ML estimates for possibly hypothetical materials (not calculations).

AlCd gate electrode on a-ZrO2, with 7 O/nm² at the interface; ML-r2SCAN (remark: a learned potential made the glass); work of separation with slabs frozen at the interface geometry: 3.95 J m⁻²
B44.7Hf2.9O12.1N40.4 glass; ML-r²SCAN with HSE06's shift (remark: a learned potential made the glass; this method failed a lab check); estimated band gap energy by the Tauc method: 4.22 eV
V9RhGa2 (P-3c1), (0001) surface; ML-PBEsol; E_surf: 2.79 J m⁻²
ZnO(0001) covered by WNi4; ML-r²SCAN with HSE06 band edges (remark: this method failed a lab check); Schottky barrier height for electrons: 0.15 eV
GdPtGa (P-62m); ML-r2SCAN; bulk modulus B0: 117 GPa
LiPd(10-10)/WO3(001) stack; ML-r²SCAN+rVV10 (remark: this method failed a lab check); work of separation W_sep: 1.61 J m⁻²
β-Al0.75Ga1.25O3/β-Al1.25In0.25Ga0.5O3 on β-Al0.5In0.25Ga1.25O3(001); an ML model of a dielectric-dependent hybrid+SOC (remark: this method failed a lab check); valence band offset (β-Al0.75Ga1.25O3 relative to β-Al1.25In0.25Ga0.5O3): 0.18 eV
Ca6Ni9Ge2P (P4132); ML-r2SCAN; modulus of elasticity in shear: 46.2 GPa
hexagonal CdS(11-20)/InN(0001)A heterointerface; ML-r²SCAN+rVV10 with HSE06 band edges; valence band offset (CdS relative to InN): -0.25 eV
CaHfGe2S6 (R3), S antisite on the Hf site, at the chemical potential limit most favorable to the defect; ML-r²SCAN+rVV10 with HSE06 band edges (remark: further charges may be stable); defect formation energy E^f for a mid-gap Fermi level: 2.14 eV
CsCu2I3 (Cmcm); ML-HSE06; high-frequency dielectric constant: 3.96
Al0.8125Ga0.1875As/GaAs0.625P0.375 on AlAs0.75Sb0.25(001); ML-HSE06+SOC (remark: this method failed a lab check); valence band offset (Al0.8125Ga0.1875As relative to GaAs0.625P0.375): -0.41 eV
Ba(110) on a LaScO3(010) (orthorhombic perovskite type) substrate; ML-r²SCAN+rVV10 (remark: this method failed a lab check); work of separation W_sep: 1.83 J m⁻²
(Si0.65Ti0.35)O2 glass; ML-r2SCAN (remark: a learned potential made the glass); formation energy per atom (ΔEf): -2.94 eV per atom
junction between LaYO3 and Ba0.5Sr0.5ZrO3, coherently strained to (001)-oriented NdScO3; an ML model of a dielectric-dependent hybrid+SOC (remark: this method failed a lab check); valence band offset (LaYO3 relative to Ba0.5Sr0.5ZrO3): 0.44 eV
amorphous S71Mo29 oxynitride with 16% N; ML-r²SCAN+rVV10 (remark: a learned potential made the glass); formation energy per atom (E_form): -1.73 eV per atom
CaSiP2 (I-42d), C on P's site; ML-r²SCAN with HSE06 band edges (remark: further charges may be stable); (-1/0) thermodynamic transition level above the valence band edge: 0.23 eV
Hf-La-P-O glass (cation ratio Hf:La:P = 61:35:4); ML-r2SCAN (remark: a learned potential made the glass); static dielectric constant ε0: 20.5
ordered PbZr0.5Ti0.5O3 (P4mm), N-for-O substitution; ML-HSE06 (remark: further charges may be stable); (0/+1) thermodynamic transition level above the valence band edge: 0.79 eV
ZnNiCrO4 (Fmmm); ML-r2SCAN; formation enthalpy: -1.69 eV per atom
LaAcO2Se (I4mm), (105) surface, from the bulk band edges; ML-r2SCAN; ionization potential (IP): 4.45 eV
Na2MoO2F4 (P21/c); ML-HSE06; estimated VBM–CBM gap: 5.20 eV
Li5CdAg3GeSe7 (I-4), evaluated at temperature T = 300 K; ML-r2SCAN; lattice thermal conductivity without isotope scattering: 0.71 W m-1 K-1
Ti2TaMg2C5 (R-3m); ML-r2SCAN; modulus of elasticity in shear: 118 GPa
SrTi2O6 (P63/mcm), (0001) slab, from the bulk band edges; ML-HSE06; ionization potential (IP): 4.65 eV
K3PuO4(OH)2·2H2O (P21/c); ML-HSE06; high-frequency dielectric constant: 2.68
MgCa2N2 (P-3m1); ML-r²SCAN, quasi-harmonic to first order; direction-averaged linear expansion coefficient αL(300 K) computed with the r2SCAN functional: 12.5 ×10⁻⁶ K⁻¹
Se impurity in Ag at T = 500 K; ML-r2SCAN; free energy of solute segregation to grain boundaries: -0.34 eV
Mg2Co2AgZn5 (P4/mbm), (310) surface; ML-r2SCAN; E_vac − EF: 4.07 eV
P-3m1 Sb2Te(0001) on P-3m1 Ge2As2Te5(0001); ML-r²SCAN+rVV10 (remark: this method failed a lab check); work of separation W_sep: 0.36 J m⁻²
cobalt-aluminum glass (61 at.% Co and 39 at.% Al); ML-r2SCAN (remark: a learned potential made the glass); formation energy per atom (E_form): -0.16 eV per atom
KLa3SnTe3 (I4132); ML-r2SCAN; optical dielectric constant calculated with r2SCAN: 11.6